{"compound": "CdTe2I homobilayer", "method": "ML-r2SCAN+rVV10", "remark": "this method failed a lab check", "work of separation [J/m²]": 0.28}
{"compound": "ThNI homobilayer", "method": "ML-r2SCAN+rVV10", "remark": "this method failed a lab check", "work of separation [J/m²]": 0.28}
{"compound": "PtPS homobilayer", "method": "ML-r2SCAN+rVV10", "remark": "this method failed a lab check", "work of separation [J/m²]": 0.43}
{"compound": "MnS2Cl2 homobilayer", "method": "ML-r2SCAN+rVV10", "remark": "this method failed a lab check", "work of separation [J/m²]": 0.22}
{"compound": "NbTe2 homobilayer", "method": "ML-r2SCAN+rVV10", "remark": "this method failed a lab check", "work of separation [J/m²]": 0.45}
{"compound": "TcMoS4 homobilayer", "method": "ML-r2SCAN+rVV10", "remark": "this method failed a lab check", "work of separation [J/m²]": 0.35}
{"compound": "bilayer NbFeTe4", "method": "ML-r2SCAN+rVV10", "remark": "this method failed a lab check", "work of separation [J/m²]": 0.36}
{"compound": "In2Te5 homobilayer", "method": "ML-r2SCAN+rVV10", "remark": "this method failed a lab check", "work of separation [J/m²]": 0.28}